- hexagonal Ho2PdZn16 (P6/mmm, no. 191): ML-r2SCAN meta-GGA K0 101 GPa
- monoclinic Hf6C5S (C2/m, no. 12): ML-r2SCAN+rVV10 K0 230 GPa